formula	symmetry	theory	reflectance at the dip minimum [%]
Lu₃Tl	No. 194	ML-r²SCAN	41.6
GaZrMg	I4mm	ML-r²SCAN	46.8
Ca₂Ge₂NTa₂	No. 139	ML-r²SCAN	38.3
AgAl₂Pr	No. 166	ML-r²SCAN	50.7
Ge₃NbZn₃	No. 166	ML-r²SCAN	46.9
Ir₈Ni₃Re₆Sc₃	No. 6	ML-r²SCAN	57.0
HfPtV	No. 62	ML-r²SCAN	47.5
Ca₂PPt₂	No. 15	ML-r²SCAN	36.1
Bi₂Ca₆Pt	No. 189	ML-r2SCAN+rVV10	27.9
NbV₂W	No. 225	ML-r²SCAN	52.4
Ti22B48OsRu	P-1	ML-r²SCAN	45.8
As₃Ba₂GePd₄	No. 115	ML-r²SCAN	20.5
TiRh3Zn2	I4/m	ML-r2SCAN+rVV10	50.9
GaIn₂IrSc₂	No. 11	ML-r²SCAN	48.7
Co₄Fe₃Ni₃PdY₃	No. 189	ML-r²SCAN	54.9
Ag₃Ga₂Ir₂Li₃Rh₂	No. 123	ML-r²SCAN	46.9
AuCuGa₂Pt₂	No. 123	ML-r²SCAN	49.1
La4TaNbPd2	Pm	ML-r²SCAN	53.7
Au₂SrZn₆	No. 123	ML-r²SCAN	71.6
GaTl	No. 194	ML-r²SCAN	75.9
Ge₄La₃Pt₂	No. 12	ML-r²SCAN	39.4
Al₆Mo₅Nb₅	No. 123	ML-r²SCAN	52.5
AuPt₂Ti	No. 59	ML-r²SCAN	54.0
NP₃Sn₃V₃	No. 221	ML-r²SCAN	51.4
Rh5Pd4Zn	P4/mmm	ML-r²SCAN	67.3
SnTe₅Y₆	No. 12	ML-r2SCAN+rVV10	20.9
ordered SrCa₀.₅Ba₁.₅Ni₂	No. 115	ML-r²SCAN	47.6
Ga₄Pd₉Rh₃Y₁₆	No. 189	ML-r²SCAN	39.9
ScZrPTe	R3m	ML-r²SCAN	35.0
IrLiPd₂Te₆Ti₆	No. 156	ML-r²SCAN	38.1
Al₁₀Ta	No. 83	ML-r²SCAN	68.8
Ba₃NiSr	No. 221	ML-r²SCAN	45.7